* Ti₄NbO₈ (space group Cm): ML-HSE06 predicted bandgap 0.90 eV
* Mg2HfS4 (space group Cmmm): ML-HSE06 predicted bandgap 2.48 eV
* Na₂TiB₅O₁₀ (space group P-1): ML-DD-r2SCANH with spin-orbit coupling predicted bandgap 4.92 eV
* AuTl₂Sn₃ (space group P-3m1): ML-HSE06 predicted bandgap 0.00 eV
* Rb₄SiAuAs₄ (space group C2/m): ML-HSE06 predicted bandgap 1.31 eV
* BiScTeO₆ (space group P-31c): ML-HSE06 predicted bandgap 3.46 eV
* Na₂₄Np₇PaS₃₂ (space group P2₁): ML-HSE06 predicted bandgap 1.45 eV
* ZnBeBPN₄ (space group I-4): ML-HSE06 predicted bandgap 4.95 eV
* K2Li3I5 (space group C2/m): ML-HSE06 predicted bandgap 5.01 eV
* Mg₂TeO₅ (space group Cmcm): ML-G0W0 with spin-orbit coupling predicted bandgap 5.31 eV
* CsMoO₂F₃ (space group Imma): ML-HSE06 predicted bandgap 5.18 eV
* Ir₂FeSe₄ (space group Imm2): ML-HSE06 predicted bandgap 0.61 eV
* CsAg₂Cl₃ (space group Cmcm): ML-HSE06 predicted bandgap 3.60 eV
* Mo₂P₂O₁₁ (space group Cm): ML-HSE06 predicted bandgap 3.61 eV
* Ag2HgSnS4 (space group Pmn21): ML-HSE06 predicted bandgap 1.00 eV
* AgZn₂GaSe₄ (space group I-42m): ML-HSE06+D3 predicted bandgap 1.90 eV